Machine-learning estimates, not calculations

## gallium mononitride (GaN), (F_i + Y_Ga) complex
ML-predicted HSE06 results
remark: shallow levels aren't counted
(+/0) CTL above the VBM: 0.62 eV

## monoclinic ZrO2 (space group P21/c), Sr on Zr's site next to interstitial Cu
ML-predicted HSE06 results
remark: shallow levels aren't counted
(0/−) CTL above the VBM: 2.78 eV